| formula | symmetry | case | method | remark | result |
|---|---|---|---|---|---|
| amorphous B52W48 oxynitride with 33% N | - | - | ML-r²SCAN+rVV10 | a learned potential made the glass | density 5.41 g/cm³ |
| SiAs (silicon monoarsenide) | #12 | As-site vacancy (V_As) | ML-HSE06 | further charges may be stable | transition level above valence band (+1/0) 0.19 eV |
| P63/mmc Ti2GaC(0001) on Fd-3m Ge(110) | - | - | ML-r²SCAN+rVV10 | this method failed a lab check | work of separation 3.63 J/m² |
| CoNaKO3 | #15 | (001) surface plane | ML-r²SCAN+U | - | surface energy 0.56 J/m² |
| La28As12N7O | #51 | - | ML-r²SCAN+rVV10 | - | plasma frequency 1.82 eV |
| SrBiO5P | #14 | P-site Si (Si_P) | an ML model of the study of a defect (r²SCAN, against HSE06's band edges, with one trapped carrier's self-interaction removed) | further charges may be stable | defect's formation energy in mid-gap, under the growth that favours it 0.31 eV |
| largely disordered NbPt on a-ZrO2, interfacial oxygen 2 nm⁻² | - | - | ML-r2SCAN | a learned potential made the glass; this method failed a lab check | effective work function 4.06 eV |
| Ta2B(001) on a HfRu(100) substrate | - | - | ML-r²SCAN+rVV10 | this method failed a lab check | work of separation 5.51 J/m² |
| CaSr2BN3 | #123 | Sr-site Li (Li_Sr), under the most favorable growth conditions for the defect | ML-r²SCAN with HSE06 band edges | further charges may be stable | formation energy with Fermi level in mid gap 0.96 eV |
| Na2MgHfO4 | Fd-3m | - | ML-r²SCAN and HSE06 | - | electronic permittivity 3.13 |
| BaSr(CO3)2 | P21/m | (012) surface | ML-r2SCAN | - | ionization potential 5.61 eV |
| Al2Ni3Ca3 | #62 | Ni and Al on each other's sites, charge: 0 | ML-r2SCAN | - | energy to exchange two nearby atoms 1.15 eV |